Machine-learning estimates, not calculations

[ML-r2SCAN+rVV10] cubic PtP2(110) with a perovskite NdScO3(100) overlayer: work of separation = 1.5 J m⁻²
[ML-r2SCAN+rVV10] Fdd2 Au2O3(100) on Pmn21 Cu3PSe4(010): work of separation = 1.59 J m⁻²
[ML-r2SCAN+rVV10] cubic LaCd(100) with a body-centered tetragonal In(110) overlayer: work of separation = 2.01 J m⁻²
[ML-r2SCAN+rVV10] Pm-3m SrMg(110) on Pm-3m BaSnO3(100) (remark: this method failed a lab check: work of separation): work of separation = 2.48 J m⁻²
[ML-r2SCAN+rVV10] hexagonal NbAu2(11-20) with a cubic ScSe(100) overlayer: work of separation = 2.05 J m⁻²
[ML-r2SCAN+rVV10] orthorhombic Si2N2O(100) with a tetragonal Ta5Si3(101) overlayer (remark: this method failed a lab check: work of separation): work of separation = 3.33 J m⁻²
[ML-r2SCAN+rVV10] tetragonal BaTe2(101) with a tetragonal W2B(001) overlayer (remark: this method failed a lab check: work of separation): work of separation = 2.61 J m⁻²
[ML-r2SCAN+rVV10] hexagonal CdS(11-20) with a hexagonal LiPd(10-10) overlayer (remark: this method failed a lab check: work of separation): work of separation = 1.55 J m⁻²
[ML-r2SCAN+rVV10] cubic MgAl2O4(111) with a palmierite-type Sr3V2O8(0001) overlayer: work of separation = 2.63 J m⁻²
[ML-r2SCAN+rVV10] P42/mnm TiO2(101) on Pmn21 Cu2CdSiSe4(110): work of separation = 0.31 J m⁻²
[ML-r2SCAN+rVV10] cubic Co2MnGa(110) with a cubic ScAl3(111) overlayer: work of separation = 3.49 J m⁻²
[ML-r2SCAN+rVV10] Im-3m V(110) on I41/amd Mg2NF(101) (remark: this method failed a lab check: work of separation): work of separation = 1.71 J m⁻²